Estimates, from a fitted model

ML-estimated band gap [electronvolts]:
Li<sub>2</sub>HgGeTe<sub>4</sub> is 0.70
SmCd<sub>3</sub>P<sub>3</sub> is 0.89
SrSn<sub>0.1</sub>Pb<sub>0.9</sub>O<sub>3</sub> is 1.96
Na<sub>0.44</sub>K<sub>0.56</sub>AsSe<sub>2</sub> is 1.89
Sn<sub>0.9</sub>In<sub>0.1</sub>S (No. 62) is 1.10
In<sub>5</sub>Br<sub>5.4</sub>Cl<sub>3.6</sub> is 3.06
ZrS1.7Se0.3 is 1.56
Ge<sub>0.12</sub>Te<sub>0.2</sub>Pb<sub>0.8</sub>Se<sub>0.88</sub> is 0.45
HfTaN<sub>3</sub> is 1.70
Lu0.76Tb0.24TiO4 (I41/amd) is 3.50
Hg<sub>6</sub>Sc<sub>2</sub>O<sub>9.97</sub>Zr<sub>0.03</sub> (No. 190) is 2.21
Al<sub>2</sub>Ti<sub>2</sub>Se<sub>2</sub>O<sub>5</sub> is 1.36
Nd<sub>3</sub>GaCuSe<sub>1.75</sub>S<sub>5.25</sub> is 2.20
K<sub>0.8</sub>Cs<sub>0.2</sub>BS<sub>2</sub> (No. 167) is 3.44
ErBrO is 5.59
I<sub>3.61</sub>Bi<sub>0.39</sub> is 1.26
CN<sub>0.99</sub>Sb<sub>0.01</sub> is 4.71
Na0.01K0.99LaSe2 is 3.18
TlAgS2 is 1.31
GeS<sub>0.03</sub>Se<sub>0.97</sub> is 1.19
cobaltomenite (CoH<sub>4</sub>SeO<sub>5</sub>) is 3.70
Sr<sub>5</sub>Sc<sub>2</sub>Ge<sub>5</sub>N<sub>12</sub> is 3.15
Na4(ZrSe5)3 is 1.71
NaSrCBrO3 (P-6m2) is 5.73
Ba<sub>4</sub>V<sub>2</sub>S<sub>6</sub>O<sub>21</sub> (No. 43) is 2.72
Mn<sub>2</sub>Ag<sub>3</sub>Ge<sub>2</sub>SbP<sub>4</sub> is 0.73
Li<sub>6</sub>Nd<sub>4</sub>Ti<sub>6</sub>IrO<sub>23</sub> is 2.69
Mg5H10C4S18 is 4.25
RbAlSn<sub>2</sub>S<sub>6</sub> is 2.71
Ba<sub>0.28</sub>Cd<sub>0.72</sub>Te is 1.79
Cd<sub>1.16</sub>In<sub>1.1</sub>Cu<sub>0.29</sub>Sn<sub>0.45</sub>O<sub>4</sub> is 2.67
K3GaAs2 is 1.12